Estimated by a model fitted to DFT

## Ti(0001) on MoC(10−11) (tungsten carbide structure)
ML-r2SCAN+rVV10 results
remark: this method has passed no lab check, and failed one on pairs that react
separation work: 4.94 J m-2

## D022 NbGa₃(101)/rhombohedral BaSnF₆(011̄2) interface
ML-r2SCAN+rVV10 results
remark: this method failed a lab check: work of separation
ideal work of separation (W_sep): 0.59 J m-2

## trigonal MgAl₂C₂(0001)/rhombohedral RbTmO₂(0001) interface
ML-r2SCAN+rVV10 results
ideal work of separation (W_sep): 0.23 J m-2

## cubic YZn(110)/pyrochlore Ca₂Ta₂O₇(110) interface
ML-r2SCAN+rVV10 results
remark: this method failed a lab check: work of separation
ideal work of separation (W_sep): 1.4 J m-2

## Fm-3m TiC(100) on I4/mmm VNi3(001)
ML-r2SCAN+rVV10 results
ideal work of separation (W_sep): 4.09 J m-2

## bcc Na(110)/monoclinic Ni₃Sn₄(001) interface
ML-r2SCAN+rVV10 results
ideal work of separation (W_sep): 1.14 J m-2

## rutile RuO₂(101)/D022 NbGa₃(001) interface
ML-r2SCAN+rVV10 results
ideal work of separation (W_sep): 2.53 J m-2

## TaN(101̄0) (P6̄m2)/rhombohedral BaSnF₆(101̄0) interface
ML-r2SCAN+rVV10 results
remark: this method failed a lab check: work of separation
ideal work of separation (W_sep): 0.37 J m-2

## cubic Fe(111)/orthorhombic IrGe(011) interface
ML-r2SCAN+rVV10 results
ideal work of separation (W_sep): 3.41 J m-2

## cubic LaPd₃(111)/hexagonal BN(0001) interface
ML-r2SCAN+rVV10 results
remark: this method failed a lab check: work of separation
ideal work of separation (W_sep): 0.58 J m-2

## P-31m Ta2N(0001) on P63/mmc Ta3AlC2(0001)
ML-r2SCAN+rVV10 results
ideal work of separation (W_sep): 6.3 J m-2

## monoclinic Ni₃Sn₄(201̄)/cubic Co₂MnSi(111) interface
ML-r2SCAN+rVV10 results
ideal work of separation (W_sep): 3.51 J m-2

## D03 Fe₃Si(110)/cubic TiN(100) interface
ML-r2SCAN+rVV10 results
ideal work of separation (W_sep): 2.43 J m-2

## Fd-3m NdPt2(100) on Fm-3m Cu(110)
ML-r2SCAN+rVV10 results
ideal work of separation (W_sep): 3.05 J m-2

## Pm-3m ScPt3(111) on Fm-3m Al(100)
ML-r2SCAN+rVV10 results
ideal work of separation (W_sep): 3.92 J m-2

## bcc Nb(110)/hexagonal NbN(101̄0) interface
ML-r2SCAN+rVV10 results
ideal work of separation (W_sep): 4.12 J m-2